Machine-learning estimates, not calculations

- interface between Ce (001) and corundum-structured Al₂O₃ (112̄0): ML-estimated r²SCAN+rVV10 (remark: this method failed a lab check: a work of adhesion's change between two substrates) work of separation W_sep 1.84 J m⁻²
- interface between Pt (001) and Pd₂Si (101̄1): ML-estimated r²SCAN+rVV10 (remark: this method has passed no lab check, and failed one on pairs that react) work of separation W_sep 3.73 J m⁻²
- LiO (112̄0)/Sr₃V₂O₈ (011̄2) junction: ML-estimated r²SCAN+rVV10 work of separation W_sep 1.21 J m⁻²
- Pnma Mg2SiO4(101) on C2/c YNbO4(010): ML-estimated r²SCAN+rVV10 work of separation W_sep 0.99 J m⁻²
- LaPb₃ (100)/CuCl (110) junction: ML-estimated r²SCAN+rVV10 (remark: this method failed a lab check: work of separation) work of separation W_sep 0.88 J m⁻²
- Pm-3m HoMg(110) on Fm-3m Cs2GeF6(110): ML-estimated r²SCAN+rVV10 (remark: this method failed a lab check: work of separation) work of separation W_sep 0.99 J m⁻²
- AgGaSe₂ (101)/Rh₂S₃ (100) junction: ML-estimated r²SCAN+rVV10 work of separation W_sep 0.64 J m⁻²
- Fm-3m TbAs(100) on Pnma SrSnO3(010): ML-estimated r²SCAN+rVV10 (remark: this method failed a lab check: work of separation) work of separation W_sep 2.39 J m⁻²
- interface between Au (111) and Sn-terminated Ti₂SnC (0001): ML-estimated r²SCAN+rVV10 (remark: this method has passed no lab check, and failed one on pairs that react) work of separation W_sep 1.74 J m⁻²
- P6/mmm TaB2(0001) on Fm-3m SnTe(111): ML-estimated r²SCAN+rVV10 (remark: this method failed a lab check: work of separation) work of separation W_sep 2.49 J m⁻²
- I4/mcm W2B(001) on I4/mmm Ba2ZrS4(001): ML-estimated r²SCAN+rVV10 (remark: this method failed a lab check: work of separation) work of separation W_sep 1.86 J m⁻²
- interface between Os (0001) and WO₃ (010): ML-estimated r²SCAN+rVV10 (remark: this method failed a lab check: a work of adhesion's change between two substrates) work of separation W_sep 0.87 J m⁻²
- Nb₄N₅ (001)/MgF₂ (100) junction: ML-estimated r²SCAN+rVV10 (remark: this method failed a lab check: work of separation) work of separation W_sep 1.04 J m⁻²
- P-6m2 WC(10-10) on Fm-3m Co2MnAl(110): ML-estimated r²SCAN+rVV10 work of separation W_sep 4.58 J m⁻²
- K(110) on CaWO4(001) (scheelite structure): ML-estimated r²SCAN+rVV10 (remark: this method failed a lab check: a work of adhesion's change between two substrates) work of separation W_sep 0.56 J m⁻²
- NdZn (100)/Rh₂O₃ (010) junction: ML-estimated r²SCAN+rVV10 (remark: this method failed a lab check: work of separation) work of separation W_sep 4.39 J m⁻²
- Pnma MoGe2(100) on Fm-3m Ni(100): ML-estimated r²SCAN+rVV10 work of separation W_sep 3.6 J m⁻²
- MnAs (101̄0)/Ag₂BaSnS₄ (001) junction: ML-estimated r²SCAN+rVV10 (remark: this method failed a lab check: work of separation) work of separation W_sep 0.66 J m⁻²
- Y₂BiO₂ (103)/V₃B₂ (100) junction: ML-estimated r²SCAN+rVV10 work of separation W_sep 2.29 J m⁻²
- I4/mmm MoSi2(110) on P-6m2 TaN(10-11): ML-estimated r²SCAN+rVV10 work of separation W_sep 4.29 J m⁻²
- P₂O₅ (100)/K₂PtCl₆ (110) junction: ML-estimated r²SCAN+rVV10 work of separation W_sep 0.19 J m⁻²
- Pnnm RuP2(101) on F-43m AlAs(110): ML-estimated r²SCAN+rVV10 work of separation W_sep 1.62 J m⁻²
- PdSb₂ (110)/KCl (100) junction: ML-estimated r²SCAN+rVV10 (remark: this method failed a lab check: work of separation) work of separation W_sep 0.31 J m⁻²
- Ta₃S₂ (010)/YGe₃ (010) junction: ML-estimated r²SCAN+rVV10 work of separation W_sep 1.65 J m⁻²